TiCrAu6 (No. 187)
functional: ML-DFT-r2SCAN
13 component of the elastic stiffness tensor in Voigt notation: 115 GPa

Nd5PtSb3 (No. 193)
functional: ML-r²SCAN+rVV10
13 component of the elastic stiffness tensor in Voigt notation: 43 GPa

Sc6PdGe2 (No. 189)
functional: ML-DFT-r2SCAN
13 component of the elastic stiffness tensor in Voigt notation: 67 GPa

LuAg2 (No. 123)
functional: ML-DFT-r2SCAN
13 component of the elastic stiffness tensor in Voigt notation: 67 GPa

Hf2Sb2Pd (No. 12)
functional: ML-DFT-r2SCAN
13 component of the elastic stiffness tensor in Voigt notation: 79 GPa

Ca3Mg17Zr2Ag10 (Immm)
functional: ML-DFT-r2SCAN
13 component of the elastic stiffness tensor in Voigt notation: 37 GPa

C5H8N2 (P21/c)
functional: ML-r²SCAN+rVV10
13 component of the elastic stiffness tensor in Voigt notation: 8 GPa

Sc2CaAu3Al4 (No. 115)
functional: ML-DFT-r2SCAN
13 component of the elastic stiffness tensor in Voigt notation: 76 GPa

Ti4VRh3 (No. 139)
functional: ML-DFT-r2SCAN
13 component of the elastic stiffness tensor in Voigt notation: 142 GPa

SrGe2P2 (No. 166)
functional: ML-r²SCAN+rVV10
13 component of the elastic stiffness tensor in Voigt notation: 35 GPa

RbAg4S3 (No. 123)
functional: ML-DFT-r2SCAN
13 component of the elastic stiffness tensor in Voigt notation: 33 GPa

Ca12In3Ge (No. 123)
functional: ML-DFT-r2SCAN
13 component of the elastic stiffness tensor in Voigt notation: 18 GPa

Tb3ONTe2 (Pnma)
functional: ML-DFT-r2SCAN
13 component of the elastic stiffness tensor in Voigt notation: 39 GPa

ZnAgGa5 (No. 31)
functional: ML-DFT-r2SCAN
13 component of the elastic stiffness tensor in Voigt notation: 52 GPa

Be2GeO4 (No. 7)
functional: ML-DFT-r2SCAN
13 component of the elastic stiffness tensor in Voigt notation: 83 GPa

Ba2HgS3 (No. 62)
functional: ML-r²SCAN+rVV10
13 component of the elastic stiffness tensor in Voigt notation: 29 GPa